Estimated by a model fitted to DFT

ML-r²SCAN+rVV10 run on P-3m1 Nd2O2S(0001) on a R-3m RbDyO2(10-11) substrate finished: W_sep = 0.7 J/m2
ML-r²SCAN+rVV10 run on P4/mmm CoPt(100) on a Pm-3m HfIr3(111) substrate finished: W_sep = 4.4 J/m2
ML-r²SCAN+rVV10 run on Ca(111) on NaTaO3(120) (orthorhombic perovskite structure) (remark: this method failed a lab check: a work of adhesion's change between two substrates) finished: W_sep = 1.4 J/m2
ML-r²SCAN+rVV10 run on Pm-3m TiIr3(110) on a Pm-3m LuPd(110) substrate finished: W_sep = 4.4 J/m2
ML-r²SCAN+rVV10 run on Pm-3m ZrRh3(110) on a Cmc21 BaMgF4(010) substrate (remark: this method failed a lab check: work of separation) finished: W_sep = 1.1 J/m2
ML-r²SCAN+rVV10 run on Pm-3n V3Sn(100) on I-42d CuBSe2(110) (remark: this method failed a lab check: work of separation) finished: W_sep = 1.6 J/m2
ML-r²SCAN+rVV10 run on Pm-3m HoHg(110) on I4/mmm In(101) finished: W_sep = 1.7 J/m2
ML-r²SCAN+rVV10 run on Im-3m Mo(100) on Fd-3m Pd13Te3(100) finished: W_sep = 5 J/m2